Within ML-r2SCAN, a neutral nitrogen vacancy in MoGe2N4 (space group P63/mmc) (N-rich) is found to have a formation enthalpy of 2.65 eV.